Rough figures, taken from calculations and perturbed at random

{"formula": "cubic Sc2O3", "case": "F on O's site next to F on O's site", "xc": "approximate HSE06", "association energy for F_O(-1) + F_O(0) → F_O–F_O(-1) [eV]": 0.2}